Properties predicted by machine learning for possibly hypothetical materials (not first-principles results):

MnCd₇Te₈ in F4̄3m, No. 216, F substituting for Te, in the growth that favours it most by ML-r²SCAN+rVV10 with HSE06 band edges (remark: further charges may be stable) => formation energy with Fermi level at valence band top (charge +1) 0.7 eV
Al₃In₂As₅ in Cmc2₁, No. 36 by ML-HSEsol, of the electrons alone, at long wavelengths => refractive index 3.0
RbTa2O5F in P41212 by ML-r2SCAN meta-GGA => volume 15 Å³ per atom
GePt3O7 in R-3 by ML-r2SCAN meta-GGA => density 10 g/cm³
AlAg₂SiSe₄ in I4̄, No. 82 by ML-HSE06, of the electrons alone, at long wavelengths => refractive index 2.6
CrZnSm₃S₇ in P6₃, No. 173 by ML-r2SCAN meta-GGA => hole mass (in the ab plane) 1.9 m_e
BaSb₄S₇ in C2/m, No. 12 by ML-r²SCAN+rVV10 => elastic constant (C44) 15 GPa
Fe4Mn5Si in P4/mmm by ML-r2SCAN meta-GGA => colour CIELAB (L*) 80
RhMo₃ in P2/m, No. 10 by ML-r2SCAN meta-GGA => interband ε2 (1 eV) 61
TaMgSbO₆ in P3̄1c, No. 163, at 300 K by ML-r2SCAN meta-GGA => median free path (heat carriers) 38 nm
C₁₀H₆O₂S₂ in P2₁/c, No. 14 by ML-r²SCAN+rVV10 shifted to the HSE06 gap => predicted onset above band gap 0.08 eV
defect chalcopyrite Al₂ZnTe₄, Ti substituting for Al, in the growth that favours it most by ML-r²SCAN+rVV10 with HSE06 band edges (remark: further charges may be stable) => formation energy with Fermi level at valence band top (charge -1) 2.8 eV
Co₆La₁₂Ca in Im3̄, No. 204 by ML-r2SCAN meta-GGA => interband ε2 (2 eV) 22
TiAcSiO in P4/nmm, No. 129 by ML-r2SCAN meta-GGA => hydrostatic bulk modulus 87 GPa
Sr2La14Ni3Rh21 in P21/m by ML-r2SCAN meta-GGA => Debye temperature of the mean phonon frequency 212 K
InMn₂AgS₄ in I4̄2m, No. 121 by ML-r²SCAN shifted to the HSE06 gap => refractive index at long wavelengths 2.4
Bi2N3 in C2/c by ML-r²SCAN+U => highest longitudinal phonon frequency at gamma 1657 cm-1
chalcopyrite SnCdSb₂ by ML-r2SCAN meta-GGA => cohesive energy 2.5 eV/atom
ScNbAl2 in P4/mmm by ML-r2SCAN meta-GGA => mean interband ε2 from 800 to 2500 nm 32
Ga₆Zn₂Er₉BaSi₃ in P2/m, No. 10 by ML-r2SCAN meta-GGA => mean interband ε2 from 800 to 2500 nm 32
Ga₄CaBaO₈ in P3̄1m, No. 162, at 300 K by ML-r2SCAN meta-GGA => isochoric heat capacity 2.3 MJ/(m³ K)
ZrCoO₃ in R3̄, No. 148, at 300 K by ML-r²SCAN+U => four phonon percent of heat carrying phonons scattering 6
GdNbO4 in C2/c by ML-r2SCAN meta-GGA => hole polaron mass 6 m_e
Ti₂ZrTe₃O₁₂ in P4̄2m, No. 111 by ML-r²SCAN + SOC => conduction spin splitting 0 meV